Approximate values from a learned model for possibly hypothetical materials (not first-principles results)

Ce2S3(SH)2 [P21/c]; ML-hybrid DFT (HSE06); predicted E_gap 1.63 eV
Zn0.6875Mg0.3125S0.1875Se0.8125/In0.625Al0.375As interface, pseudomorphic on Si(110); ML-HSE06 with spin–orbit coupling (remark: this method failed a lab check); valence band offset ΔEv (positive if lower in In0.625Al0.375As) -1.38 eV
Cr2Ir3Zn [P4/mmm]; ML-DFT (r2SCAN); predicted E_gap 0.00 eV
MgGa2 on Ge(110); ML-DFT (r2SCAN); interface energy E_int 0.57 J/m^2
Ca2TcO4(001) surface [I4/mmm]; ML-DFT (r2SCAN); ionization potential 3.14 eV
MgNi4Si2 [P42/mnm]; ML-DFT (r2SCAN); plasma frequency 4.04 eV
MgNiTeO6 [P312]; ML-r2SCAN+U (remark: without LO-TO splitting); highest phonon wavenumber at q = 0 (without LO–TO splitting) 721 1/cm
SrMg2Bi2 (10-11) (P-3m1) with a calcium fluoride (111) (Fm-3m) overlayer; ML-r2SCAN+rVV10 with HSE06 band edges; valence band offset ΔEv (positive if lower in SrMg2Bi2) -7.00 eV
RhCu2 [P4/mmm]; ML-DFT (r2SCAN) (remark: without LO-TO splitting); highest phonon wavenumber at q = 0 (without LO–TO splitting) 262 1/cm
molybdenum (Mo), single selenium impurity atom; ML-DFT (r2SCAN); dissolution energy from the elemental solute 1.50 eV
hafnium ditelluride/1L hafnium disulfide junction; ML-r2SCAN+rVV10; unrelaxed work of separation W_sep 0.22 J/m^2
CaNiRuB2(130) surface [C2/c]; ML-DFT (r2SCAN); WF 3.88 eV
SrTi2F10 [C2/c]; ML-DFT (r2SCAN); electron effective mass m* 7.6 m₀
PdS [P42/mmc]; ML-DFT (r2SCAN); direction-averaged coefficient of linear thermal expansion (CLTE) at 300 K 4.7 ppm/°C
Tl2B2S5 [Cmcm]; ML-r2SCAN+rVV10; electron effective mass m* 1.04 m₀
CaScCF [P4/mmm]; ML-hybrid DFT (HSE06); predicted E_gap 0.53 eV
potassium niobate/SrHf0.75Ti0.25O3 interface, pseudomorphic on PbTiO3(001); an ML model of a dielectric-dependent hybrid with spin–orbit coupling (remark: this method failed a lab check); conduction band offset ΔEc (positive if lower in KNbO3) 1.76 eV
Ag2RhAlSe4(102) surface [I-4]; ML-DFT (r2SCAN); surface energy γ 0.45 J/m^2
CON2S2 [I-42d]; ML-DFT (r2SCAN); electron effective mass m* 4.1 m₀
Pd3Au on amorphous SiO2; ML-DFT (r2SCAN) (remark: a learned potential made the glass; this method failed a lab check); eWF 4.88 eV
Hg0.625Mg0.375Te/Zn0.25Mg0.75Te interface, pseudomorphic on MgTe(110); ML-HSE06 with spin–orbit coupling (remark: this method failed a lab check); conduction band offset ΔEc (positive if lower in Hg0.625Mg0.375Te) 1.18 eV
Au5Al [Cmmm]; ML-DFT (r2SCAN); shear modulus of elasticity 20.1 GPa
orthorhombic scandium molybdate, point defect V(O), defect formation energy minimized over growth conditions; ML-r2SCAN with HSE06 band edges (remark: further charges may be stable); ΔHf (EF = E_VBM + Eg/2) 0.69 eV
Hg0.5625Zn0.4375S/In0.5Al0.5As0.375P0.625 interface, pseudomorphic on Hg0.5625Zn0.4375S(110); ML-HSE06 with spin–orbit coupling (remark: this method failed a lab check); conduction band offset ΔEc (positive if lower in Hg0.5625Zn0.4375S) 1.00 eV
amorphous 83SiO2·9.4Y2O3·7.6Al2O3; ML-DFT (r2SCAN) (remark: a learned potential made the glass); formation energy E_f -3.07 eV per atom
ThZn2Se3O8 [I-42d], point defect V(O); ML-DD-RSH-CAM (remark: further charges may be stable); transition level ε(0/+1) measured from the VBM 2.75 eV
C14H11DyN2O11 [P-1]; ML-r2SCAN+rVV10; bulk modulus 28.5 GPa
Ag host with K solute at T = 500 K; ML-DFT (r2SCAN); Gibbs free energy of grain boundary segregation -0.86 eV
tin (Sn) [Im-3m], single cobalt impurity atom; ML-DFT (r2SCAN); dissolution energy from the elemental solute 1.22 eV
tantalum disulfide contact on SiGe (001); ML-r2SCAN with HSE06 band edges (remark: this method failed a lab check); barrier height ΦBn 0.50 eV
HfYb8(411) surface [I4/mmm]; ML-DFT (r2SCAN); surface energy γ 0.80 J/m^2
amorphous P45Si38Mg17 oxide; ML-r2SCAN+rVV10 (remark: a learned potential made the glass); material density 2.44 g/cc